Machine-learning estimates, not calculations

surrogate HSE06 gives B on Ga's site next to Mg on Ga's site in β-Ga2O3 a fixed-charge binding energy (q = 0) of 0.54 eV.